# Machine-learning estimates

tetragonal InIrHfMg (space group P4mm)
functional: ML-r²SCAN
lowest plasmon: 13.7 eV

SnNbSe4 (space group P63/mmc)
functional: ML-r2SCAN+rVV10
lowest plasmon: 17.8 eV

tetragonal Al4Rh5Mo31 (space group P4/nmm)
functional: ML-r²SCAN
lowest plasmon: 17.3 eV

trigonal CrTiAs2 (space group P-3m1)
functional: ML-r²SCAN
lowest plasmon: 19.4 eV

Pd2Pb3SeS6 (space group P-62m)
functional: ML-r²SCAN
lowest plasmon: 16.7 eV

tetragonal Sn2Ga15Mg4 (space group I4/mcm)
functional: ML-r²SCAN
lowest plasmon: 13.3 eV

monoclinic Au3Ag2Mg2 (space group C2/m)
functional: ML-r²SCAN
lowest plasmon: 8.9 eV

VIr6Ga5 (space group Cmmm)
functional: ML-r²SCAN
lowest plasmon: 21.2 eV

orthorhombic AuPt4Co6Mg5Sr (space group Imma)
functional: ML-r²SCAN
lowest plasmon: 13.1 eV

tetragonal Pt3CaSb (space group I4mm)
functional: ML-r²SCAN
lowest plasmon: 12.3 eV

hexagonal PbPt8Sn9Fe3Sc6 (space group P63/mmc)
functional: ML-r²SCAN
lowest plasmon: 14.5 eV

Sr3ScSi4 (space group P4/mmm)
functional: ML-r²SCAN
lowest plasmon: 12.9 eV